Rough figures, taken from calculations and perturbed at random

Formula & Symmetry & Case & Method & Remark & Result \\
\hline
hafnium oxide & Pca2$_{1}$ & complex formed by a substitutional Y impurity at the Hf site and a substitutional N impurity at the O site & approximate HSE06 hybrid DFT & - & (+2/+1) level relative to the valence band maximum 1.42 eV \\
molybdenite (molybdenum disulfide) & P6$_{3}$/mmc & complex formed by a substitutional P impurity at the S site and a substitutional F impurity at the S site & approximate HSE06 hybrid DFT & F_S–P_S(-2) has its parts in two layers; at or just beyond a band edge in HSE06 & (-1/-2) level relative to the valence band maximum 1.52 eV \\
alpha-Al2O3 & R-3c & N on O's site next to Y on Al's site & approximate HSE06 hybrid DFT & - & (0/-1) level relative to the valence band maximum 3.68 eV \\
beta-silicon nitride & P6$_{3}$/m & substitutional C impurity at the N site & approximate HSE06 hybrid DFT & - & (+1/0) level relative to the valence band maximum 1.06 eV \\
4H-SiC & P63mc & Mg on Si's site next to interstitial O & approximate HSE06 hybrid DFT & - & (-1/-2) level relative to the valence band maximum 1.95 eV \\
hexagonal lanthanum oxide & P$\bar{3}$m1 & complex formed by interstitial H and a La vacancy & approximate HSE06 hybrid DFT & the host may rearrange around v_La–H_i(0) & (0/-2) level relative to the valence band maximum 1.72 eV \\
cubic scandium oxide & Ia$\bar{3}$ & complex formed by a substitutional Si impurity at the Sc site and a substitutional Mg impurity at the Sc site & approximate HSE06 hybrid DFT & - & (+2/+1) level relative to the valence band maximum 1.49 eV \\
zinc-blende CdTe & F-43m & P on Te's site next to P on Te's site & approximate HSE06 hybrid DFT & a lower state of P_Te–P_Te(+1) may be missing & (+1/-2) level relative to the valence band maximum 0.87 eV \\
diamond cubic silicon & Fd$\bar{3}$m & complex formed by Zn on a lattice site and Sn on a lattice site & approximate HSE06 hybrid DFT & - & (0/-1) level relative to the valence band maximum 0.53 eV \\
quartz (silica) & P3$_{2}$21 & complex formed by a substitutional Mg impurity at the Si site and a substitutional Al impurity at the Si site & approximate HSE06 hybrid DFT & - & (-1/-2) level relative to the valence band maximum 3.33 eV \\
2H-tungsten disulfide & - & complex formed by a substitutional N impurity at the S site and a substitutional C impurity at the S site & approximate HSE06 hybrid DFT & C_S–N_S(-2) has its parts in two layers; C_S–N_S(-3) has its parts in two layers; at or just beyond a band edge in HSE06 & (-2/-3) level relative to the valence band maximum 1.42 eV \\
quartz-type germanium dioxide & - & complex formed by a Ge vacancy and a substitutional Hf impurity at the Ge site & approximate HSE06 hybrid DFT & Hf_Ge–v_Ge(-2) can rearrange into a lower defect & (-1/-2) level relative to the valence band maximum 4.95 eV \\
monoclinic ZrO2 & P21/c & Sc on Zr's site next to Ta on Zr's site & approximate HSE06 hybrid DFT & - & (0/-1) level relative to the valence band maximum 4.54 eV \\
wurtzite gallium nitride & P6$_{3}$mc & complex formed by a substitutional Sc impurity at the Ga site and a substitutional Ca impurity at the Ga site & approximate HSE06 hybrid DFT & - & (+1/0) level relative to the valence band maximum 0.75 eV \\
wurtzite aluminum nitride & P6$_{3}$mc & complex formed by a substitutional Zr impurity at the Al site and a substitutional Be impurity at the Al site & approximate HSE06 hybrid DFT & at or just beyond a band edge in HSE06 & (-1/-2) level relative to the valence band maximum 6.11 eV \\
HZO & Pc & complex formed by a substitutional Ti impurity at the Hf site and a substitutional Sc impurity at the Hf site, an ordered alloy & approximate HSE06 hybrid DFT & - & (0/-1) level relative to the valence band maximum 1.17 eV \\
rutile tin dioxide & - & complex formed by a substitutional Zn impurity at the Sn site and a substitutional Ta impurity at the Sn site & approximate HSE06 hybrid DFT & - & (+1/0) level relative to the valence band maximum 0.3 eV \\
cubic diamond (carbon) & - & complex formed by interstitial H and the vacancy & approximate HSE06 hybrid DFT & - & (-1/-2) level relative to the valence band maximum 3.93 eV \\
h-boron nitride & P6$_{3}$/mmc & complex formed by a substitutional O impurity at the N site and a substitutional O impurity at the N site & approximate HSE06 hybrid DFT & - & (0/-1) level relative to the valence band maximum 5.26 eV \\
rutile titanium dioxide & - & substitutional F impurity at the O site & approximate HSE06 hybrid DFT & sensitive to the host's soft mode & (+1/0) level relative to the valence band maximum 2.44 eV \\
IGZO & P2/m & complex formed by interstitial H and a substitutional Sn impurity at the In site, an ordered alloy & approximate HSE06 hybrid DFT & at or just beyond a band edge in HSE06 & (+2/0) level relative to the valence band maximum 3.64 eV \\